Surrogate-model predictions

{"formula": "R32 Ni3S2(10-11) on Pm-3m BaSnO3(100)", "xc": "ML-r²SCAN+rVV10", "remark": "this method failed a lab check: work of separation", "interface separation energy [J m-2]": 1.37}
{"formula": "Nb₃Sn (110) [Pm3̄n] deposited on Ti₅Si₃ (101̄0) [P6₃/mcm]", "xc": "ML-r²SCAN+rVV10", "interface separation energy [J m-2]": 4.57}
{"formula": "BiO₂ (111) [C2/c] deposited on Cs₂TeBr₆ (111) [Fm3̄m]", "xc": "ML-r²SCAN+rVV10", "interface separation energy [J m-2]": 0.33}
{"formula": "LaBi (100) [Fm3̄m] deposited on ScSb (100) [Fm3̄m]", "xc": "ML-r²SCAN+rVV10", "interface separation energy [J m-2]": 0.72}
{"formula": "Pm-3m K3OI(100) on R-3 MnTiO3(10-14)", "xc": "ML-r²SCAN+rVV10", "interface separation energy [J m-2]": 1.16}
{"formula": "KLaO₂ (0001) [R3̄m] deposited on PbTi₃O₇ (001) [P2₁/m]", "xc": "ML-r²SCAN+rVV10", "interface separation energy [J m-2]": 0.6}
{"formula": "RuO₂ (100) (rutile type)/Sb (0001) interface", "xc": "ML-r²SCAN+rVV10", "remark": "this method has passed no lab check, and failed one on pairs that react", "work of interfacial separation per unit area [J m-2]": 0.7}
{"formula": "Mo₃Te₄ (011̄2) [R3̄] deposited on ZrO₂ (100) [P4₂/nmc]", "xc": "ML-r²SCAN+rVV10", "remark": "this method failed a lab check: work of separation", "interface separation energy [J m-2]": 0.45}
{"formula": "Fm-3m Ir(100) on F-43m TiNiSn(110)", "xc": "ML-r²SCAN+rVV10", "remark": "this method failed a lab check: work of separation", "interface separation energy [J m-2]": 5.05}
{"formula": "MoB₂ (101̄4) [R3̄m] deposited on Ti₃SiC₂ (0001) [P6₃/mmc]", "xc": "ML-r²SCAN+rVV10", "interface separation energy [J m-2]": 4.81}
{"formula": "Im-3m Cr(100) on Fm-3m ScSb(100)", "xc": "ML-r²SCAN+rVV10", "interface separation energy [J m-2]": 2.41}
{"formula": "YPt₃ (100) [Pm3̄m] deposited on PbTiO₃ (210) [P4mm]", "xc": "ML-r²SCAN+rVV10", "remark": "this method failed a lab check: work of separation", "interface separation energy [J m-2]": 1.87}
{"formula": "P63/mmc Zr3Al3C5(0001) on Pa-3 CuS2(110)", "xc": "ML-r²SCAN+rVV10", "interface separation energy [J m-2]": 2.29}
{"formula": "Nb₅Si₃ (110) [I4/mcm] deposited on BeS (110) [F4̄3m]", "xc": "ML-r²SCAN+rVV10", "remark": "this method failed a lab check: work of separation", "interface separation energy [J m-2]": 1.67}
{"formula": "Mg (0001) [P6₃/mmc] deposited on GeO₂ (101̄1) [P3₁21]", "xc": "ML-r²SCAN+rVV10", "remark": "this method failed a lab check: work of separation", "interface separation energy [J m-2]": 2.32}
{"formula": "Pd₃Sn (110) [Pm3̄m] deposited on Nb (110) [Im3̄m]", "xc": "ML-r²SCAN+rVV10", "interface separation energy [J m-2]": 4.01}